Estimates, from a fitted model

Columns: ML-estimated minimum direct gap [electronvolts]; ML-estimated bandgap [electronvolts]; ML-estimated average atomic volume [Å³]; ML-estimated high-frequency dielectric constant; ML-estimated shear modulus [GPa]
CsScSe2 | 2.82 2.4 29 5.7 24.6
La6K2SeS9 | 2.91 2.7 27 5.7 26.6
ScCo3N4 | 0.99 0.34 9.8 15.3 79
Zn2SiS4 | 4.16 3.7 20 5.2 28.1
Cs3Nd2Cl9 | 6.38 6.4 33 2.84 9.0
MgNb2S4 | 1.39 1.1 18.1 12.2 57
Cu5Ge2S7 | 1.17 1.3 18.3 9.3 31.1
ZrSe1.6O0.4 | 1.48 1.3 22 8.9 28.4